Approximate values from a learned model.

Calculations on monolayer GaS in contact with TaN(100) with ML-r2SCAN+rVV10 yield a work per unit area to rigidly separate the interface of 2.09 J/m^2.
Calculations on BeTe(110) covered by MnSi with ML-r²SCAN yield an interfacial energy of 2.33 J/m^2.
With ML-HSE06, we obtain for amorphous Sc-Mg-Si-O (cation ratio Sc:Mg:Si = 81:13:6) (remark: a learned potential made the glass) an estimated bandgap with tail states of 5.06 eV.
Calculations on the TaTe$_2$ bilayer with ML-r2SCAN+rVV10 (remark: this method failed a lab check) yield a separation work of 0.413 J/m^2.
Calculations on amorphous tantalum silicon magnesium oxide (Ta$_{0.38}$Si$_{0.32}$Mg$_{0.3}$O$_{1.89}$) with ML-r²SCAN (remark: a learned potential made the glass) yield a per-atom formation energy of -2.95 eV/atom.
Calculations on In0.1875Al0.625Ga0.1875N/In0.25Al0.75N on GaN(0001) with ML-HSE06 + spin-orbit coupling (remark: this method failed a lab check) yield a valence band lineup (In$_{0.1875}$Al$_{0.625}$Ga$_{0.1875}$N measured from In$_{0.25}$Al$_{0.75}$N) of -0.06 eV.
Calculations on amorphous Si-Ag-B (19 at.% Ag and 13 at.% B, balance Si) with ML-r2SCAN with HSE06's shift (remark: a learned potential made the glass; this method failed a lab check) yield an estimated E$_g$ (Tauc) of 1.01 eV.
With ML-r2SCAN+rVV10 with HSE06 band edges, we obtain for an orthorhombic AlInN$_2$(010) [wurtzite (10-10)]/cubic BaTe(100) heterostructure a valence band lineup (AlInN$_2$ measured from BaTe) of -0.69 eV.
With ML-r2SCAN+rVV10 with HSE06 band edges, we obtain for Se on Ca's site in Ca2Sn2Te3Se (space group P21/m) (remark: further charges may be stable) a donor level (+/0) above E$_v$ of 0.01 eV.
Calculations on cubic Mo$_3$Si(110) on tetragonal HgCdTe$_2$(100) [zincblende (110)] with ML-r2SCAN+rVV10 with HSE06 band edges (remark: this method failed a lab check) yield a φ$_{Bn}$ of -0.36 eV.
With ML-r²SCAN, we obtain for ZrPd4Ge2 (space group P42/mnm) a Drude plasma frequency of 3.66 eV.
With ML-HSE06, we obtain for a (010) slab of PrSb₃O₉ (space group Cmcm) (from the bulk band edges) (remark: 4f levels left out) an ionization potential of 8.37 eV.
With ML-HSE06, we obtain for CuAl3Te4 (space group I-4m2) a high-frequency dielectric constant of 7.30.
With ML-r2SCAN+rVV10, we obtain for TaN(11-20) (P-6m2) on rhombohedral ZnSnF$_6$(01-12) (remark: this method failed a lab check) an interface separation energy of 2.44 J/m^2.
With ML-r²SCAN, we obtain for Zr on H-terminated diamond(111) an interfacial energy of 0.76 J/m^2.
With an ML model of the study of adsorption in HSE06+D4 (starting from r2SCAN+rVV10's structures), we obtain for the (123) surface of SrAg6Sn6 (space group Immm) an O* adsorption energy ΔE$_{ads}$ (hybrid DFT, HSE06+D4) of 0.40 eV.